The (-311) surface of Li7Mo12S16 (P1) was studied in ML-r2SCAN, where its work function equals 4.85 eV. the β-Al1.25In0.5Ga0.25O3–β-Al0.75In0.25GaO3 heterointerface, (001) orientation, at the in-plane lattice constant of β-Al0.75Ga1.25O3 was studied in an ML model of a dielectric-dependent hybrid + spin-orbit coupling (remark: this method failed a lab check), where its hole barrier from the first layer into the second equals -0.03 eV. amorphous La64C36 oxide was studied in ML-r2SCAN with HSE06's shift (remark: a learned potential made the glass; this method failed a lab check), where its estimated Tauc gap equals 5.49 eV. Within ML-r2SCAN, MoIr on amorphous HfO2 (remark: a learned potential made the glass; this method failed a lab check) is found to have an effective work function of 4.21 eV. Within ML-r2SCAN+rVV10, amorphous Zr61Hf20Si19 oxide (remark: a learned potential made the glass) is found to have a Young's modulus of 125 GPa. cubic RhPS (P213) was studied in ML-HSE06, on the structure from r2SCAN+rVV10, where its electronic permittivity in HSE06 equals 14.0. rhombohedral Y3FeO6 (R-3) was studied in ML-r2SCAN (remark: without LO-TO splitting), where its highest zone-center phonon equals 626 cm-1. Within ML-HSE06, Se2H14F2Fe2N2O10S2 (P-1) is found to have an electronic permittivity of 2.77. Within ML-HSE06 + spin-orbit coupling, the In0.6875Al0.3125As0.375Sb0.625–InAs heterointerface, (001) orientation, at the in-plane lattice constant of InAs (remark: this method failed a lab check) is found to have a hole barrier from the first layer into the second of 0.44 eV. The (100) facet of cubic Ra2SiO4 (P213) was studied in ML-r2SCAN, where its ionization potential equals 4.00 eV. Within ML-r2SCAN+rVV10, PaO(AlO3) (P-1) is found to have an estimated band gap of 3.12 eV. The (0001) surface of Zn5S3 (R-3m) was studied in an ML model of the study of adsorption in HSE06 (starting from r2SCAN's structures), where its adsorption energy of H by HSE06 equals 0.47 eV. Within ML-r2SCAN+rVV10, orthorhombic vanadium pentachloride (Pnma) (remark: without LO-TO splitting) is found to have a highest zone-center phonon of 460 cm-1. Within ML-r2SCAN+rVV10 with HSE06 band edges, the cubic NaI(100)/hexagonal GaN(11-20) interface is found to have a valence offset (film less substrate) of -0.38 eV. tetragonal CrRhPdPt (P4mm) was studied in ML-PBEsol, where its estimated band gap equals 0.00 eV. Within ML-r2SCAN, Sc4Ga3Ge (Pmm2) is found to have a formation energy of -0.74 eV/atom.